Machine-learning estimates, not calculations

cubic CaO(100) with an orthorhombic V6Si5(010) overlayer was studied in ML-predicted r2SCAN+rVV10 (remark: this method failed a lab check: work of separation), where its ideal work of separation equals 0.98 J m-2. tetragonal SmSF(001) with a monoclinic CuAl(10-1) overlayer was studied in ML-predicted r2SCAN+rVV10 (remark: this method failed a lab check: work of separation), where its ideal work of separation equals 1.24 J m-2. Within ML-predicted r2SCAN+rVV10, cubic TiNiSn(110) with a rhombohedral Ti8C5(01-12) overlayer (remark: this method failed a lab check: work of separation) is found to have an ideal work of separation of 3.43 J m-2. hexagonal ZnO(0001)A with a L12 CuAu3(111) overlayer was studied in ML-predicted r2SCAN+rVV10 (remark: this method failed a lab check: work of separation), where its ideal work of separation equals 1.49 J m-2. Within ML-predicted r2SCAN+rVV10, spinel ZnRh2O4(100) with a tetragonal Sr2TiO4(001) overlayer is found to have an ideal work of separation of 1.44 J m-2. Within ML-predicted r2SCAN+rVV10, orthorhombic Cr3C2(100) with a fcc Rh(111) overlayer is found to have an ideal work of separation of 5.31 J m-2. Within ML-predicted r2SCAN+rVV10, V(110) on Sc-ended ScB2(0001) (aluminium diboride structure) (remark: this method has passed no lab check, and failed one on pairs that react) is found to have an ideal work of separation of 3.6 J m-2. Within ML-predicted r2SCAN+rVV10, hexagonal Cr2AlC(0001) with a tetragonal Nb3Si2(111) overlayer is found to have an ideal work of separation of 4.73 J m-2. orthorhombic Sr2PdO3(001) with a tetragonal AgGaS2(110) overlayer was studied in ML-predicted r2SCAN+rVV10, where its ideal work of separation equals 0.69 J m-2. cubic Ba2MgWO6(110) with an α-Pt2Si(112) overlayer was studied in ML-predicted r2SCAN+rVV10 (remark: this method failed a lab check: work of separation), where its ideal work of separation equals 1.34 J m-2. P63/mmc TiSe(10-10) on Im-3m W(110) was studied in ML-predicted r2SCAN+rVV10, where its ideal work of separation equals 2.94 J m-2. Within ML-predicted r2SCAN+rVV10, Cmcm ScSi(001) on Pm-3m FeNi3(100) is found to have an ideal work of separation of 3.86 J m-2.